{"compound": "triclinic Y₂Fe₂Si₅W₄ (001)", "space_group": "No. 2", "method": "ML-RPBE", "energy of adsorption of CO (GGA-RPBE) [eV]": -2.03}
{"compound": "tetragonal Ti₃TcZn₂ (113)", "space_group": "No. 123", "method": "ML-RPBE", "S adsorption energy (RPBE) [eV]": -3.07}